Estimates, from a fitted model

compound | ML-estimated shear modulus [gigapascals]
Ba0.35Sr0.65Tb2NiO5 72
Ni6Sn1.33P1.67 59
NaAs3 10.2
CaH1.8Na0.2O2 21.3
NaTe2PO8 33.0
Hf6Ge7Mn16 78
Ge0.05W0.95 139
Cs3Eu4S7 19.7
SiOMo [Cmcm] 132
Lu2Cr2Ge3 61
AlCoMo 84
Ba0.0069Ca0.081Mg0.0621Al1.9Fe2.925Si3O12 94
Rb3BrCl2 7.4
TiMnCu2Sn 50
MoCoNi 99
Sr4Dy2Mn3Rh2O16 76
Zr0.4As0.6 61
Ir0.15Ru0.85 197
BPd 72
Ni2SiH2O5 52
Ni3GeC2 77
Cr2TeO4 54
FeNiSb2Mo2 63
Ti3Si 70